Estimated by a model fitted to DFT

Fm-3m Al(111) on Pmc21 AlInN2(110) [wurtzite (10-10)] by ML-r2SCAN+rVV10 (remark: this method failed a lab check: work of separation) => ideal work of separation (W_sep) 1.94 J/m2
YZn(100) on LaSn3(110) by ML-r2SCAN+rVV10 => ideal work of separation (W_sep) 2.42 J/m2
fcc Co(100) on YCuS2(001) by ML-r2SCAN+rVV10 (remark: this method failed a lab check: work of separation) => ideal work of separation (W_sep) 1.61 J/m2
V3Sn(110) on MnIr(110) by ML-r2SCAN+rVV10 => ideal work of separation (W_sep) 4.99 J/m2
HfSiS(001) on Ni3C(11-23) by ML-r2SCAN+rVV10 => ideal work of separation (W_sep) 1.91 J/m2
NbAu2(10-10) on MgTi2O5(001) by ML-r2SCAN+rVV10 (remark: this method failed a lab check: work of separation) => ideal work of separation (W_sep) 2.71 J/m2
WSi2(001) on CdTe(110) by ML-r2SCAN+rVV10 (remark: this method failed a lab check: work of separation) => ideal work of separation (W_sep) 0.87 J/m2
Cd(0001) on NaTaO3(120) (orthorhombic perovskite structure) by ML-r2SCAN+rVV10 (remark: this method failed a lab check: a work of adhesion's change between two substrates) => separation work 0.37 J/m2
P63/mmc Tm(10-10) on I4/mcm Pt3Ge(211) by ML-r2SCAN+rVV10 => ideal work of separation (W_sep) 4.65 J/m2
CaGa4O7(100) on rhombohedral MoS2(0001) by ML-r2SCAN+rVV10 => ideal work of separation (W_sep) 0.48 J/m2
Pm-3m PrHg(111) on P63/mcm Ta5N6(0001) by ML-r2SCAN+rVV10 => ideal work of separation (W_sep) 3.22 J/m2
Cr5B3(101) on LaRh2(110) by ML-r2SCAN+rVV10 => ideal work of separation (W_sep) 4.36 J/m2